Within ML-DD-r²SCANH, KMgHF2 (space group Pmma) is found to have a predicted band gap of 9.0 eV.
Ta2Ba2O7 (space group I4/mmm) was studied in ML-HSE06, where its predicted band gap equals 3.7 eV.
Bi2CsRbO4 (space group P6_3/mmc) was studied in ML-HSE06, where its predicted band gap equals 3.2 eV.
C4H4Br2O4 (space group P2_1/c) was studied in ML-HSE06, where its predicted band gap equals 4.6 eV.
PrK2Cl5 (space group I4/mmm) was studied in ML-HSE06 (remark: 4f levels left out), where its predicted band gap equals 5.5 eV.
IrLiCl6 (space group C2) was studied in ML-HSE06, where its predicted band gap equals 0.7 eV.
CsLiZn2Br6 (space group P1) was studied in ML-HSE06, where its predicted band gap equals 4.9 eV.
MgB2O3F2 (space group P2_1) was studied in ML-HSE06, where its predicted band gap equals 8.8 eV.
Zn2MnGeO6 (space group C2/c) was studied in ML-HSE06, where its predicted band gap equals 3.3 eV.
C3H3F3N4 (space group P21/c) was studied in ML-HSE06, where its predicted band gap equals 5.7 eV.
Fe12GeSi8Te3 (space group C2/m) was studied in ML-HSE06, where its predicted band gap equals 0.0 eV.
NpSr2N3 (space group C2/m) was studied in ML-HSE06, where its predicted band gap equals 1.7 eV.
Ge4SiS6 (space group Cc) was studied in ML-DD-r²SCANH with spin-orbit coupling, where its predicted band gap equals 2.5 eV.
Within ML-HSE06, Hf4V2ScBa2O14 (space group P-1) is found to have a predicted band gap of 1.6 eV.
C12H15NO8S (space group R-3) was studied in ML-HSE06, where its predicted band gap equals 4.5 eV.
Sn(SO3)2 (space group P21/c) was studied in ML-DD-r²SCANH with spin-orbit coupling, where its predicted band gap equals 6.1 eV.
Al6OsMn8Si9 (space group P-1) was studied in ML-HSE06, where its predicted band gap equals 0.8 eV.
Within ML-HSE06, Gd2Te4O11 (space group C2/c) is found to have a predicted band gap of 4.6 eV.
Within ML-HSE06, RuIr2Sr6O12 (space group P-1) is found to have a predicted band gap of 0.6 eV.
Within ML-HSE06, H3IrBr8 (space group R-3m) is found to have a predicted band gap of 0.2 eV.
Within ML-HSE06, C12H6F6N2O (space group C2/c) is found to have a predicted band gap of 4.1 eV.
Within ML-DD-r²SCANH with spin-orbit coupling, MgIn2SnN4 (space group C2/m) is found to have a predicted band gap of 1.6 eV.
GaRb2Sb2 (space group Pnma) was studied in ML-HSE06, where its predicted band gap equals 1.5 eV.
Within ML-HSE06, BiNiTe (space group P2_1/c) is found to have a predicted band gap of 0.0 eV.
In4AgMg5 (space group P4/mmm) was studied in ML-HSE06, where its predicted band gap equals 0.0 eV.
Fr4H2Te (space group Cmmm) was studied in ML-HSE06, where its predicted band gap equals 2.2 eV.
Ni7Sr2P4 (space group Pmn2_1) was studied in ML-HSE06, where its predicted band gap equals 0.0 eV.
H15Pt11N5O7 (space group P-1) was studied in ML-HSE06, where its predicted band gap equals 1.3 eV.
Sr3Ca3P2Br6 (space group P-1) was studied in ML-HSE06, where its predicted band gap equals 2.7 eV.
Within ML-HSE06, Zn2MnWO6 (space group P1) is found to have a predicted band gap of 2.5 eV.
Ag16SnGe7S24 (space group P1) was studied in ML-HSE06, where its predicted band gap equals 1.8 eV.
Within ML-HSE06, TaZr6N8 (space group Fm-3m) is found to have a predicted band gap of 0.0 eV.